compound & space group & system & functional & remark & result \\
\hline
HfCu2Pd5 & I4/mmm & Pd migration by the vacancy mechanism, path: the easiest & ML-r2SCAN on a learned potential's paths & - & migration barrier E$_{m}$ 0.94 eV \\
Th-Zn-Al compound ThZnAl$_{2}$ & Cmcm & (112) surface plane & an ML model of the study of adsorption in HSE06 (starting from r2SCAN's structures) & - & ΔE$_{ads}$(HCOO) at the HSE06 level -3.01 eV \\
monoclinic SrSiO$_{3}$(11$\bar{1}$) with a cubic DyH$_{2}$(110) overlayer & - & - & ML-r2SCAN+rVV10 with HSE06 band edges & this method failed a lab check; 4f levels left out & n-type SBH 0.75 eV \\
TlCu2BP2O10 & P21/c & O vacancy, in the growth that favours it most & ML-r2SCAN with HSE06 band edges & further charges may be stable & energy of defect formation with the Fermi level at the gap centre 1.32 eV \\
Ca$_{3}$Al$_{13}$PH$_{4}$O$_{27}$ & I$\bar{4}$ & - & ML-hybrid DFT (HSE06) & - & estimated energy gap 6.12 eV \\
Ce4PdGa12 & Cm & - & ML-DFT (r2SCAN) & - & estimated energy gap 0.00 eV \\
RuGe4P4 & P1 & - & ML-DFT (r2SCAN) & - & m$_{e}$* 0.38 m₀ \\
Tm6Zr8Mn3V9 & I4/mmm & (001) surface & ML-DFT (r2SCAN) & - & surface energy per unit area 1.04 J/m2 \\
GeNb(CuO$_{3}$)$_{2}$ & R$\bar{3}$ & - & ML-DFT (r2SCAN) & - & G-modulus 92 GPa \\
CaMn$_{3}$Ni$_{4}$Sb$_{7}$Se$_{5}$ & R3m & - & ML-DFT (r2SCAN) & - & plasma frequency ω$_{p}$ 2.28 eV \\
glassy (SnO$_{2}$)$_{0.772}$(In$_{2}$O$_{3}$)$_{0.17}$(ZnO)$_{0.058}$ & - & - & ML-DFT (r2SCAN) & a learned potential made the glass & ε$_{s}$ 15.1 \\
cubic ScAuSn(110) with an orthorhombic ScGe(111) overlayer & - & - & ML-r2SCAN+rVV10 with HSE06 band edges & this method failed a lab check & n-type SBH 0.20 eV \\